LaScZnGa (space group P-1) / ML-r2SCAN / absorptive part ε_2 of the complex permittivity for 633 nm light 22.7
Ca₂MgRh₄As₃ (space group P-4m2) / ML-r2SCAN / absorptive part ε_2 of the complex permittivity for 633 nm light 16.5
Hf3RhIr2Sn3 (space group P-62m) / ML-r2SCAN / absorptive part ε_2 of the complex permittivity for 633 nm light 19.9
TaTi₃Si₃Mo₂ (space group P-3) / ML-r2SCAN / absorptive part ε_2 of the complex permittivity for 633 nm light 25.4
Mg3Hf2In3 (space group P4/mmm) / ML-r2SCAN / absorptive part ε_2 of the complex permittivity for 633 nm light 25.7
PdSe₃ (space group C2/m) / ML-r2SCAN / absorptive part ε_2 of the complex permittivity for 633 nm light 18.2
SrMgAsZn₂ (space group Imm2) / ML-r2SCAN / absorptive part ε_2 of the complex permittivity for 633 nm light 12.6
Y₃RuAl₃Si₂ (space group F-43m) / ML-r2SCAN / absorptive part ε_2 of the complex permittivity for 633 nm light 18.7
SrMo₁₆O₄₂(P₂O₇)₂ (space group C2/m) / ML-r2SCAN+U / absorptive part ε_2 of the complex permittivity for 633 nm light 1.1
Nb₃NiAl₃Sn₂ (space group P-62m) / ML-r2SCAN / absorptive part ε_2 of the complex permittivity for 633 nm light 21.4
Co₅Pt₄Ge (space group P4/m) / ML-r2SCAN / absorptive part ε_2 of the complex permittivity for 633 nm light 25.7
YAl₄Ga₁₈Cu₃Si₂Ag (space group P4/mmm) / ML-r2SCAN / absorptive part ε_2 of the complex permittivity for 633 nm light 34.2
BaMgPt (space group Pnma) / ML-r2SCAN / absorptive part ε_2 of the complex permittivity for 633 nm light 12.4
Au₂Ga₂Al (space group P6₃/mmc) / ML-r2SCAN / absorptive part ε_2 of the complex permittivity for 633 nm light 20.8
IrAl₃ (space group P4₂/mnm) / ML-r2SCAN / absorptive part ε_2 of the complex permittivity for 633 nm light 12.5
GeNi₂Si₂ (space group I4/mmm) / ML-r2SCAN / absorptive part ε_2 of the complex permittivity for 633 nm light 19.3
Sc₂TaPt₉ (space group P4/mmm) / ML-r2SCAN / absorptive part ε_2 of the complex permittivity for 633 nm light 36.0
Ti₂Nb₅ (space group R-3m) / ML-r2SCAN / absorptive part ε_2 of the complex permittivity for 633 nm light 16.8
Ag₂AsTe₃O₁₂ (space group P4/mcc) / ML-r2SCAN / absorptive part ε_2 of the complex permittivity for 633 nm light 1.6
YIn₄GePd₁₈ (space group I4mm) / ML-r2SCAN / absorptive part ε_2 of the complex permittivity for 633 nm light 24.7
Mn₃FeAs₄ (space group Pm) / ML-r2SCAN / absorptive part ε_2 of the complex permittivity for 633 nm light 19.5
La₂MgZr₁₈In₆CoC₄ (space group C2) / ML-r2SCAN / absorptive part ε_2 of the complex permittivity for 633 nm light 19.4
LuIr₄Sn (space group F-43m) / ML-r2SCAN / absorptive part ε_2 of the complex permittivity for 633 nm light 40.6
Cd₃Ag₂Zn (space group P4₂/mmc) / ML-r2SCAN / absorptive part ε_2 of the complex permittivity for 633 nm light 17.5